SrBa2TeSe2 (space group P-3m1), (11-20) surface by ML-r2SCAN+rVV10 -> surface energy per unit area 0.63 J/m2
(102) Ti4NiPd surface (space group P4/mmm, no. 123) by ML-DFT (r2SCAN) -> surface energy per unit area 2.09 J/m2
(110) Ca2Cu2Al surface (space group Immm, no. 71) by ML-DFT (r2SCAN) -> surface energy per unit area 0.84 J/m2
(0001) Bi2Pd5Te6I2 surface (space group P-3m1, no. 164) by ML-r2SCAN+rVV10 -> surface energy per unit area 0.16 J/m2